{"formula": "TlSbS₂ (0 1 0) surface", "sg": "P2₁/c", "xc": "ML-RPBE", "adsorption energy of H by RPBE [eV]": 1.02}